Estimated by a model fitted to DFT

compound & space group & case & method & remark & result \\
\hline
monoclinic HZO (HfZrO4) & Pc & In-Ti pair (In_Zr–Ti_Hf), an ordered alloy & surrogate DFT-HSE06 & - & pair binding energy (neutral defects, energy released on pairing) 0.2 eV \\
zinc-blende SiGe & - & Zr-Fe pair (Zr_Ge–Fe_i), an ordered alloy & ML-predicted DFT-HSE06 & - & pair binding energy (Zr_Ge⁰ + Fe_i⁰ -> (Zr_Ge-Fe_i)⁰, energy released on pairing) 0.31 eV \\
zinc-blende ZnS & F-43m & Fe on Zn's site next to Nb on Zn's site & ML-predicted DFT-HSE06 & shallow levels aren't counted & (1-/0) level relative to the valence band maximum 3.01 eV \\
beta-silicon nitride & - & Ca-Hf pair (Ca_Si–Hf_Si) & surrogate DFT-HSE06 & - & pair binding energy (Ca_Si¹⁺ + Hf_Si⁰ -> (Ca_Si-Hf_Si)¹⁺, energy released on pairing) 0.47 eV \\
SiC & F-43m & Bi migration by the vacancy mechanism, 3C, on C's site, paired with a vacancy of C, charge 0 & ML-estimated DFT-HSE06 & - & migration barrier 5.87 eV \\
zinc oxide (ZnO) & - & As-Cl pair (As_O–Cl_i) & surrogate DFT-HSE06 & - & pair binding energy (As_O⁰ + Cl_i¹⁺ -> (As_O-Cl_i)¹⁺, energy released on pairing) 0.55 eV \\
cadmium telluride (CdTe) & - & Mo diffusing interstitially, doubly positive & ML-predicted DFT-r2SCAN & - & migration barrier 0.85 eV \\
baddeleyite (zirconia) & - & In-Fe pair (In_Zr–Fe_i) & ML-estimated DFT-HSE06 & shallow levels aren't counted & (2+/3+) level relative to the valence band maximum 0.2 eV \\
aluminum arsenide (AlAs) & - & Mn-Se pair (Mn_Al–Se_As) & surrogate DFT-HSE06 & shallow levels aren't counted & (0/1+) level relative to the valence band maximum 0.48 eV \\
cubic boron arsenide & - & La-Y pair (La_B–Y_B) & ML-predicted DFT-HSE06 & - & pair binding energy (La_B⁰ + Y_B⁰ -> (La_B-Y_B)⁰, energy released on pairing) 0.02 eV \\
monoclinic hafnium oxide & - & S diffusing interstitially, net charge 0 & ML-predicted DFT-r2SCAN & - & migration barrier 1.7 eV \\
2H-molybdenum disulfide & - & B-C pair (B_Mo–C_S) & ML-estimated DFT-HSE06 & - & pair binding energy (B_Mo¹⁻ + C_S¹⁻ -> (B_Mo-C_S)²⁻, energy released on pairing) 0.42 eV \\
hexagonal La2O3 & P-3m1 & Al on La's site next to C on La's site & ML-estimated DFT-HSE06 & - & pair binding energy (Al_La¹⁻ + C_La⁵⁻ -> (Al_La-C_La)⁶⁻, energy released on pairing) 0.16 eV \\
anatase titanium dioxide & I41/amd & Ni-Li pair (Ni_Ti–Li_i) & ML-predicted DFT-HSE06 & - & pair binding energy (Ni_Ti²⁻ + Li_i¹⁺ -> (Ni_Ti-Li_i)¹⁻, energy released on pairing) 0.46 eV \\
cubic Y2O3 & Ia-3 & Ag on Y's site next to C on Y's site & ML-estimated DFT-HSE06 & shallow levels aren't counted & (0/1+) level relative to the valence band maximum 1.34 eV \\
C & Fd-3m & H migration by the vacancy mechanism, diamond-cubic, on C's site, paired with a vacancy of C, charge -1 & ML-estimated DFT-r2SCAN & - & migration barrier 4.04 eV \\
zinc telluride (ZnTe) & - & Br diffusing interstitially, singly positive & ML-estimated DFT-r2SCAN & - & migration barrier 0.59 eV \\
bulk 2H-tungsten diselenide & - & Mo diffusing interstitially, triply positive & surrogate DFT-r2SCAN & - & migration barrier 1.58 eV \\
silicon (Si) & - & Bi-Mn pair (Bi_Si–Mn_Si) & surrogate DFT-HSE06 & - & pair binding energy (Bi_Si¹⁺ + Mn_Si¹⁺ -> (Bi_Si-Mn_Si)²⁺, energy released on pairing) 0.09 eV \\
cassiterite (tin dioxide) & - & Te-Co pair (Te_O–Co_i) & ML-estimated DFT-HSE06 & shallow levels aren't counted & (3+/4+) level relative to the valence band maximum 0.46 eV \\
gallium nitride (GaN) & - & C-I pair (C_N–I_N) & estimated DFT-HSE06 & - & pair binding energy (neutral defects, energy released on pairing) 2.94 eV \\
niobium (Nb) & - & Pd–vacancy pair moving on the Nb sublattice & ML-predicted DFT-r2SCAN & - & migration barrier 1.36 eV \\
wurtzite AlN & P63mc & O on N's site next to Zr on Al's site & ML-estimated DFT-HSE06 & shallow levels aren't counted & (1+/2+) level relative to the valence band maximum 3.62 eV \\
Cu2O & Pn-3m & F on O's site next to interstitial Na & surrogate DFT-HSE06 & - & pair binding energy (neutral defects, energy released on pairing) 1.8 eV \\
quartz (silica) & P3221 & Cd-Sn pair (Cd_Si–Sn_Si) & ML-estimated DFT-HSE06 & shallow levels aren't counted & (1-/0) level's depth below the conduction band minimum 5.75 eV \\
tetragonal strontium titanate & - & Bi diffusing interstitially, singly positive & ML-predicted DFT-r2SCAN & - & migration barrier 1.09 eV \\
zinc-blende GaAs & F-43m & N on As's site next to Sc on Ga's site & surrogate DFT-HSE06 & - & pair binding energy (N_As⁰ + Sc_Ga⁰ -> (N_As-Sc_Ga)⁰, energy released on pairing) 0.54 eV \\
α-alumina & - & Be-F pair (Be_Al–F_O) & ML-predicted DFT-HSE06 & - & pair binding energy (Be_Al¹⁻ + F_O¹⁺ -> (Be_Al-F_O)⁰, energy released on pairing) 1.02 eV \\
bixbyite indium oxide & Ia-3 & Si-Sr pair (Si_In–Sr_In) & ML-predicted DFT-HSE06 & - & pair binding energy (neutral defects, energy released on pairing) 2.79 eV \\
gold (Au) & - & Mo–vacancy pair moving on the Au sublattice & ML-estimated DFT-r2SCAN & - & migration barrier 1.03 eV \\
ZnSe & F-43m & C migration by the vacancy mechanism, zinc-blende, on Zn's site, paired with a vacancy of Zn, charge 0 & ML-estimated DFT-HSE06 & - & migration barrier 2.54 eV \\
hafnon (hafnium silicate) & - & Fe-Zn pair (Fe_Si–Zn_Si) & ML-estimated DFT-HSE06 & - & pair binding energy (Fermi level at the valence band maximum, energy released on pairing) -0.28 eV \\